Approximate values from a learned model for known or invented materials:

At the ML-DFT-r2SCAN level, a neutral Rh vacancy in Mn3RhSi (P213) (Rh-rich) shows an energy of formation of 2.30 eV.

At the ML-r²SCAN+rVV10 level, a neutral S vacancy in Ga4SnS4 (Pa-3) (S-rich) shows an energy of formation of 2.89 eV.

According to ML-DFT-r2SCAN, a neutral vacant O site ($\mathrm{Va_{O}}$) in bismuth yttrium oxide (BiYO$_{3}$) (P2$_{1}$/c) (O-rich regime) has an energy of formation of 4.05 eV.

According to ML-DFT-r2SCAN, a neutral vacant O site ($\mathrm{Va_{O}}$) in dysprosium orthoferrite (DyFeO$_{3}$) (Pm$\bar{3}$m) (O-rich regime) has an energy of formation of 3.90 eV.

At the ML-DFT-r2SCAN level, a neutral vacant N site ($\mathrm{Va_{N}}$) in Al$_{7}$PN$_{8}$O$_{29}$ (Pcca) (N-rich regime) shows an energy of formation of 2.89 eV.

At the ML-DFT-r2SCAN level, a neutral vacant O site ($\mathrm{Va_{O}}$) in tetragonal tantalum oxyphosphate (O-rich regime) shows an energy of formation of 4.72 eV.

According to ML-DFT-r2SCAN, a neutral Ti vacancy in Ti6AuSb2 (P-62m) (Ti-rich) has an energy of formation of 1.77 eV.

At the ML-DFT-PBEsol level, a neutral vacant Pt site ($\mathrm{Va_{Pt}}$) in intermetallic Co$_{3}$RhPt$_{2}$ (R32) (Pt-rich regime) shows an energy of formation of 1.93 eV.